| Formula | Functional | Remark | Electron barrier from the first layer into the second [eV] |
|---|---|---|---|
| In0.8125Ga0.1875As0.9375Sb0.0625/In0.875Al0.125P on InAs(001) | ML-HSE06 + SOC | this method failed a lab check | 0.6 |
| junction between AlAs$_{0.625}$P$_{0.375}$ and Si$_{0.90625}$Ge$_{0.09375}$, pseudomorphic on Si(001) | ML-HSE06 + SOC | this method failed a lab check | 0.0 |